Rough figures, taken from calculations and perturbed at random

With approximate HSE06, we obtain for Sr on Hf's site next to interstitial Cu in monoclinic HfO2 (space group P21/c) (remark: the host may rearrange around Sr_Hf–Cu_i(-3)) an E_b (positive means attraction) for n-type limit, E_F = E_c of 0.04 eV.